Estimates, from a fitted model

Columns: ML-estimated a-axis lattice constant [Å]; ML-estimated heat conductivity [W/(m K)]
Fm-3m Ba2NbGaO6, 7.82, 3.73
P4/nmm AgBi2Pr, 4.427, 23.7
Fm-3m Mg0.1Pt0.9, 8.16, 55
P4/nmm KCdAs, 4.544, 2.35
I4/mcm In5P3, 9.29, 4.30
P4/nmm MoCuSiAs, 3.661, 9.8
P63/mmc YVAl, 5.301, 5.2
R-3c FePbO3, 5.082, 4.16
R3 Ag3SeF, 6.156, 0.434
R-3c Cs3Lu2Br9, 9.42, 0.52
I-4 Co0.036Fe1.764Ni0.96Rh0.24P, 9.55, 4.01
P42/mnm Ir0.82Fe0.18O2, 5.342, 46.8
I-43d Li14.7Cs0.3Ge4, 9.14, 1.46
P4332 Li2Ni3B, 6.85, 29.9
Fm-3m Ti0.9Ta0.1C, 5.028, 34.5
silver(I) hexafluorophosphate (AgPF6) (R-3), 5.844, 0.84
R-3m Eu2PF, 4.414, 1.99
P-62m PPd2, 6.96, 15.1
I-4m2 CsTl3, 6.65, 4.69
R-3m LaGaH6, 5.531, 3.00
P4/nmm W0.6Pd0.4Si, 4.183, 16.1
I-4 Cu2ZnSn0.79Ge0.21Se4, 5.690, 3.16
R-3m BaN2S, 7.15, 2.47
Pm-3m CdNi3As, 4.119, 15.6
F-43m Li2CsBi, 6.44, 1.52
I41/amd Lu0.92La0.08VO4, 7.16, 7.2
P-43m NbAg3Se4, 6.49, 1.08
Fm-3m ErGaRh2, 6.295, 37.0
P6/mmm ErV6Ge6, 5.241, 5.2
F-43m Lu4Ir0.85Zn0.15Cd, 12.47, 3.93
P-62m Ga3Cu4Si2, 6.55, 45.3
Fm-3c OBe13, 8.20, 59